| Compound | Theory | Remark | Result |
|---|---|---|---|
| InP/ZnMgS (Zn fraction 0.0625) heterostructure on a (001) GaP substrate | ML-HSE06 + spin-orbit coupling | this method failed a lab check | CBM of Zn$_{0.0625}$Mg$_{0.9375}$S relative to InP 0.69 eV |
| In$_{0.3125}$Al$_{0.3125}$Ga$_{0.375}$As$_{0.3125}$P$_{0.6875}$/AlAsP (P fraction 0.75) heterostructure on a (001) Al$_{0.4375}$Ga$_{0.5625}$P substrate | ML-HSE06 + spin-orbit coupling | this method failed a lab check | CBM of AlAs$_{0.25}$P$_{0.75}$ relative to In$_{0.3125}$Al$_{0.3125}$Ga$_{0.375}$As$_{0.3125}$P$_{0.6875}$ -0.31 eV |
| SiGe (Ge fraction 0.15625)/SiGe (Ge fraction 0.0625) heterostructure on a (110) Si$_{0.125}$Ge$_{0.875}$ substrate | ML-HSE06 + spin-orbit coupling | this method failed a lab check | CBM of Si$_{0.9375}$Ge$_{0.0625}$ relative to Si$_{0.84375}$Ge$_{0.15625}$ -0.05 eV |
| InGaAs (In fraction 0.75)/In$_{0.25}$Al$_{0.125}$Ga$_{0.625}$As heterostructure on a (001) In$_{0.8125}$Al$_{0.1875}$As substrate | ML-HSE06 + spin-orbit coupling | this method failed a lab check | CBM of In$_{0.25}$Al$_{0.125}$Ga$_{0.625}$As relative to In$_{0.75}$Ga$_{0.25}$As 0.27 eV |
| InGaAs (In fraction 0.25)/AlAsP (P fraction 0.625) heterostructure on a (001) AlP substrate | ML-HSE06 + spin-orbit coupling | this method failed a lab check | CBM of AlAs$_{0.375}$P$_{0.625}$ relative to In$_{0.25}$Ga$_{0.75}$As -0.19 eV |
| InAsP (P fraction 0.9375)/In$_{0.0625}$Al$_{0.625}$Ga$_{0.3125}$As$_{0.6875}$Sb$_{0.3125}$ heterostructure on a (001) In$_{0.5}$Al$_{0.5}$As substrate | ML-HSE06 + spin-orbit coupling | this method failed a lab check | CBM of In$_{0.0625}$Al$_{0.625}$Ga$_{0.3125}$As$_{0.6875}$Sb$_{0.3125}$ relative to InAs$_{0.0625}$P$_{0.9375}$ 0.65 eV |
| AlAsP (P fraction 0.875)/GaAsP (P fraction 0.75) heterostructure on a (001) AlP substrate | ML-HSE06 + spin-orbit coupling | this method failed a lab check | CBM of GaAs$_{0.25}$P$_{0.75}$ relative to AlAs$_{0.125}$P$_{0.875}$ 0.59 eV |
| In$_{0.5}$Ga$_{0.5}$As$_{0.9375}$Sb$_{0.0625}$/In$_{0.6875}$Al$_{0.3125}$As$_{0.125}$P$_{0.875}$ heterostructure on a (001) In$_{0.1875}$Al$_{0.25}$Ga$_{0.5625}$As$_{0.4375}$P$_{0.5625}$ substrate | ML-HSE06 + spin-orbit coupling | this method failed a lab check | CBM of In$_{0.6875}$Al$_{0.3125}$As$_{0.125}$P$_{0.875}$ relative to In$_{0.5}$Ga$_{0.5}$As$_{0.9375}$Sb$_{0.0625}$ 0.57 eV |
| AlGaN (Al fraction 0.375)/InAlN (In fraction 0.125) heterostructure on a (0001) GaN substrate | ML-HSE06 + spin-orbit coupling | this method failed a lab check | CBM of In$_{0.125}$Al$_{0.875}$N relative to Al$_{0.375}$Ga$_{0.625}$N 0.20 eV |
| Zn$_{0.8125}$Cd$_{0.1875}$S$_{0.125}$Te$_{0.875}$/In$_{0.3125}$Al$_{0.5625}$Ga$_{0.125}$Sb heterostructure on a (110) GaSb substrate | ML-HSE06 + spin-orbit coupling | this method failed a lab check | CBM of In$_{0.3125}$Al$_{0.5625}$Ga$_{0.125}$Sb relative to Zn$_{0.8125}$Cd$_{0.1875}$S$_{0.125}$Te$_{0.875}$ 0.16 eV |
| Al$_{0.9375}$Ga$_{0.0625}$As$_{0.125}$P$_{0.875}$/GaP heterostructure on a (001) GaAs substrate | ML-HSE06 + spin-orbit coupling | this method failed a lab check | CBM of GaP relative to Al$_{0.9375}$Ga$_{0.0625}$As$_{0.125}$P$_{0.875}$ 0.26 eV |
| AlGaP (Al fraction 0.1875)/AlP heterostructure on a (001) GaAs substrate | ML-HSE06 + spin-orbit coupling | this method failed a lab check | CBM of AlP relative to Al$_{0.1875}$Ga$_{0.8125}$P -0.31 eV |
| AlAsSb (Sb fraction 0.125)/InGaAs (In fraction 0.6875) heterostructure on a (001) InP substrate | ML-HSE06 + spin-orbit coupling | this method failed a lab check | CBM of In$_{0.6875}$Ga$_{0.3125}$As relative to AlAs$_{0.875}$Sb$_{0.125}$ -0.75 eV |
| Al$_{0.8125}$Ga$_{0.1875}$As$_{0.4375}$Sb$_{0.5625}$/InAlAs (In fraction 0.5625) heterostructure on a (001) In$_{0.875}$Al$_{0.125}$P substrate | ML-HSE06 + spin-orbit coupling | this method failed a lab check | CBM of In$_{0.5625}$Al$_{0.4375}$As relative to Al$_{0.8125}$Ga$_{0.1875}$As$_{0.4375}$Sb$_{0.5625}$ -0.49 eV |
| ZnS0.625Te0.375/GaAs on Ge(001) | ML-HSE06 + spin-orbit coupling | this method failed a lab check | CBM of GaAs relative to ZnS$_{0.625}$Te$_{0.375}$ -0.25 eV |
| AlSb/In$_{0.0625}$Al$_{0.9375}$As$_{0.0625}$P$_{0.1875}$Sb$_{0.75}$ heterostructure on a (001) InP substrate | ML-HSE06 + spin-orbit coupling | this method failed a lab check | CBM of In$_{0.0625}$Al$_{0.9375}$As$_{0.0625}$P$_{0.1875}$Sb$_{0.75}$ relative to AlSb -0.01 eV |
| In$_{0.5625}$Al$_{0.4375}$As$_{0.625}$P$_{0.375}$/InAlAs (In fraction 0.5) heterostructure on a (001) InAs substrate | ML-HSE06 + spin-orbit coupling | this method failed a lab check | CBM of In$_{0.5}$Al$_{0.5}$As relative to In$_{0.5625}$Al$_{0.4375}$As$_{0.625}$P$_{0.375}$ -0.07 eV |
| In$_{0.3125}$Al$_{0.3125}$Ga$_{0.375}$Sb/AlGaP (Al fraction 0.25) heterostructure on a (001) Al$_{0.25}$Ga$_{0.75}$P substrate | ML-HSE06 + spin-orbit coupling | this method failed a lab check | CBM of Al$_{0.25}$Ga$_{0.75}$P relative to In$_{0.3125}$Al$_{0.3125}$Ga$_{0.375}$Sb 0.51 eV |
| In$_{0.125}$Al$_{0.625}$Ga$_{0.25}$N/AlGaN (Al fraction 0.4375) heterostructure on a (10$\bar{1}$0) AlN substrate | ML-HSE06 + spin-orbit coupling | this method failed a lab check | CBM of Al$_{0.4375}$Ga$_{0.5625}$N relative to In$_{0.125}$Al$_{0.625}$Ga$_{0.25}$N 0.26 eV |
| InGaAs (In fraction 0.875)/InAsSb (Sb fraction 0.25) heterostructure on a (001) GaSb substrate | ML-HSE06 + spin-orbit coupling | this method failed a lab check | CBM of InAs$_{0.75}$Sb$_{0.25}$ relative to In$_{0.875}$Ga$_{0.125}$As 0.07 eV |
| InAsP (P fraction 0.75)/Al$_{0.125}$Ga$_{0.875}$As$_{0.5625}$Sb$_{0.4375}$ heterostructure on a (001) InP substrate | ML-HSE06 + spin-orbit coupling | this method failed a lab check | CBM of Al$_{0.125}$Ga$_{0.875}$As$_{0.5625}$Sb$_{0.4375}$ relative to InAs$_{0.25}$P$_{0.75}$ 0.34 eV |
| Zn$_{0.4375}$Mg$_{0.5625}$S$_{0.5625}$Te$_{0.4375}$/InP heterostructure on a (001) Zn$_{0.125}$Cd$_{0.875}$Se substrate | ML-HSE06 + spin-orbit coupling | this method failed a lab check | CBM of InP relative to Zn$_{0.4375}$Mg$_{0.5625}$S$_{0.5625}$Te$_{0.4375}$ -0.86 eV |
| In$_{0.875}$Ga$_{0.125}$As$_{0.375}$P$_{0.625}$/Al$_{0.625}$Ga$_{0.375}$As$_{0.5}$Sb$_{0.5}$ heterostructure on a (001) GaSb substrate | ML-HSE06 + spin-orbit coupling | this method failed a lab check | CBM of Al$_{0.625}$Ga$_{0.375}$As$_{0.5}$Sb$_{0.5}$ relative to In$_{0.875}$Ga$_{0.125}$As$_{0.375}$P$_{0.625}$ 0.80 eV |
| InGaP (In fraction 0.6875)/MgTe heterostructure on a (001) In$_{0.875}$Al$_{0.125}$P substrate | ML-HSE06 + spin-orbit coupling | this method failed a lab check | CBM of MgTe relative to In$_{0.6875}$Ga$_{0.3125}$P 0.86 eV |
| InGaAs (In fraction 0.1875)/GaAs heterostructure on a (110) GaAs substrate | ML-HSE06 + spin-orbit coupling | this method failed a lab check | CBM of GaAs relative to In$_{0.1875}$Ga$_{0.8125}$As 0.15 eV |
| AlAs0.8125Sb0.1875/In0.75Al0.25As0.0625P0.9375 on In0.0625Al0.9375As(001) | ML-HSE06 + spin-orbit coupling | this method failed a lab check | CBM of In$_{0.75}$Al$_{0.25}$As$_{0.0625}$P$_{0.9375}$ relative to AlAs$_{0.8125}$Sb$_{0.1875}$ 0.01 eV |
| In$_{0.875}$Al$_{0.0625}$Ga$_{0.0625}$As/GaAsSb (Sb fraction 0.9375) heterostructure on a (110) In$_{0.045}$Ga$_{0.955}$As substrate | ML-HSE06 + spin-orbit coupling | this method failed a lab check | CBM of GaAs$_{0.0625}$Sb$_{0.9375}$ relative to In$_{0.875}$Al$_{0.0625}$Ga$_{0.0625}$As 0.50 eV |
| Zn$_{0.75}$Mg$_{0.25}$S$_{0.125}$Se$_{0.875}$/Ge heterostructure on a (001) Si$_{0.28125}$Ge$_{0.71875}$ substrate | ML-HSE06 + spin-orbit coupling | this method failed a lab check | CBM of Ge relative to Zn$_{0.75}$Mg$_{0.25}$S$_{0.125}$Se$_{0.875}$ -0.05 eV |
| Si$_{0.78125}$Ge$_{0.125}$Sn$_{0.09375}$/SiGe (Ge fraction 0.84375) heterostructure on a (001) Si$_{0.5}$Ge$_{0.5}$ substrate | ML-HSE06 + spin-orbit coupling | this method failed a lab check | CBM of Si$_{0.15625}$Ge$_{0.84375}$ relative to Si$_{0.78125}$Ge$_{0.125}$Sn$_{0.09375}$ 0.33 eV |
| In$_{0.3125}$Al$_{0.6875}$As$_{0.3125}$Sb$_{0.6875}$/In$_{0.25}$Al$_{0.75}$As$_{0.125}$Sb$_{0.875}$ heterostructure on a (001) InP substrate | ML-HSE06 + spin-orbit coupling | this method failed a lab check | CBM of In$_{0.25}$Al$_{0.75}$As$_{0.125}$Sb$_{0.875}$ relative to In$_{0.3125}$Al$_{0.6875}$As$_{0.3125}$Sb$_{0.6875}$ -0.10 eV |
| GaPSb (Sb fraction 0.3125)/InAlP (In fraction 0.25) heterostructure on a (001) In$_{0.5}$Al$_{0.5}$As substrate | ML-HSE06 + spin-orbit coupling | this method failed a lab check | CBM of In$_{0.25}$Al$_{0.75}$P relative to GaP$_{0.6875}$Sb$_{0.3125}$ -0.12 eV |
| ZnO/MgCdO (Mg fraction 0.25) heterostructure on a (0001) GaN substrate | ML-HSE06 + spin-orbit coupling | this method failed a lab check | CBM of Mg$_{0.25}$Cd$_{0.75}$O relative to ZnO -0.80 eV |